Estimated by a model fitted to DFT

According to ML-r2SCAN+rVV10, SiC(110) (F-43m) grown on rhombohedral KErTe2(10-14) has a work of separation W_sep of 1.23 J/m^2.
According to ML-r2SCAN+rVV10, α-Ga(001) grown on hexagonal BN(0001) (remark: this method failed a lab check: work of separation) has a work of separation W_sep of 0.37 J/m^2.
At the ML-r2SCAN+rVV10 level, tetragonal Ti4O5(001) grown on bcc Nb(100) shows a work of separation W_sep of 3.03 J/m^2.
At the ML-r2SCAN+rVV10 level, Pm-3m ScPt(111) on P63/mmc Ti2InN(0001) shows a work of separation W_sep of 3.74 J/m^2.
According to ML-r2SCAN+rVV10, cubic YZn(100) grown on orthorhombic SrRuO3(010) has a work of separation W_sep of 5.35 J/m^2.
According to ML-r2SCAN+rVV10, Fd-3m SrPd2(100) on Fm-3m LiH(100) (remark: this method failed a lab check: work of separation) has a work of separation W_sep of 1.37 J/m^2.
At the ML-r2SCAN+rVV10 level, cubic LaRh2(110) grown on WC-type MoP(10-11) shows a work of separation W_sep of 3.47 J/m^2.
At the ML-r2SCAN+rVV10 level, cubic TbHg(100) grown on tetragonal Hf5Te4(110) shows a work of separation W_sep of 1.75 J/m^2.